Machine-learning estimates, not calculations

Within ML-predicted r2SCAN+rVV10, tetragonal FeF$_2$ (110) on a cubic CaO (100) substrate is found to have an ideal work of separation of 1.1 J/m².

Within ML-predicted r2SCAN+rVV10, tetragonal NbP (001) on an orthorhombic V$_3$B$_4$ (110) substrate is found to have an ideal work of separation of 4.6 J/m².